These calculated values have been blurred a little, so none is exact

crystal & system & theory & binding energy (positive if they attract) (between neutral defects) [eV] \\
\hline
Ge & defect pair of an interstitial O atom and a substitutional In impurity & approximate hybrid DFT (HSE06) & -0.1 \\